Mg4PdMn3 (space group Pm)
functional: ML-DFT (r2SCAN)
11 component of the elastic stiffness tensor in Voigt notation: 110 GPa